Surrogate-model predictions for real and hypothetical materials:

ML-r²SCANh run on Rb2W2O7 [I4mm] finished: static k value = 20
ML-r2SCAN run on orthorhombic SrTm2O4 [Cmcm] finished: static k value = 17
ML-r2SCAN run on trigonal In2GaSe3 [P312] finished: static k value = 11
ML-r²SCAN and r²SCAN+rVV10 run on monoclinic Mg2CdTe3 [Cc] finished: static k value = 8
ML-r2SCAN run on trigonal BaSrV4N8 [P-31m] finished: static k value = 18
ML-r2SCAN run on triclinic Be16Si16SbAs15P16 [P1] finished: static k value = 10
ML-r2SCAN run on monoclinic AcY3O6 [C2] finished: static k value = 14
ML-r²SCAN and HSE06 run on orthorhombic NH4RbSO4 [Pnma] finished: static k value = 5.7
ML-r²SCAN and r²SCAN+rVV10 run on monoclinic Sn4Se7 [C2] finished: static k value = 19
ML-r2SCAN run on orthorhombic La3TaO7 [Pnma] finished: static k value = 33
ML-r2SCAN run on LaCe3Sc2Se6F6 [P4mm] finished: static k value = 22
ML-r²SCAN and r²SCAN+rVV10 run on rhombohedral HgGe2I4 [R-3m] finished: static k value = 35
ML-r²SCAN and r²SCAN+rVV10 run on hexagonal RbZnAs [P63/mmc] finished: static k value = 12
ML-r²SCAN+rVV10 run on LaSmIn2O6 [Pmn21] finished: static k value = 21
ML-r2SCAN run on InGaSnTe8Pb3O9 [R-3m] finished: static k value = 37
ML-r²SCAN+U, with HSE06's ε∞ run on NaAsTlTaO6 [R3] finished: static k value = 31
ML-r²SCAN and r²SCAN+rVV10 run on rhombohedral CsYSe2 [R-3m] finished: static k value = 11
ML-r2SCAN run on orthorhombic As2O5 [Pmmn] finished: static k value = 10
ML-r²SCANh run on monoclinic Ra2Nb2O7 [C2] finished: static k value = 35
ML-r²SCAN+U and HSE06 run on Bi(CO3)F [P-62c] finished: static k value = 32
ML-r²SCANh run on triclinic Ba3Zr8BeO20 [P1] finished: static k value = 20
ML-r²SCAN+rVV10 and HSE06 run on monoclinic RbBiIF3 [C2/m] finished: static k value = 12
ML-r²SCAN and r²SCAN+rVV10 run on triclinic C9H12O5 [P-1] finished: static k value = 3.8
ML-r²SCAN+U and HSE06 run on triclinic Ca4Al3CrSiBO14 [P1] finished: static k value = 9
ML-r2SCAN run on GdSc3O6 [Pcca] finished: static k value = 22
ML-r2SCAN run on orthorhombic Ba6Sc2AlBi3Se15 [Immm] finished: static k value = 34
ML-r²SCAN and HSE06 run on orthorhombic SrCuF4 [Cmc21] finished: static k value = 9
ML-HSEsol run on monoclinic Ba2PbO2Cl2 [C2/m] finished: static k value = 12
ML-HSE06 run on monoclinic PbV2O6 [C2/m] finished: static k value = 22
ML-r²SCAN and r²SCAN+rVV10 run on monoclinic BeN2 [C2/c] finished: static k value = 8
ML-r²SCAN and r²SCAN+rVV10 run on Ca2NpSe4 [Fd-3m] finished: static k value = 11
ML-r²SCAN+U and HSE06 run on triclinic Dy9CrO12(BO3)2 [P1] finished: static k value = 13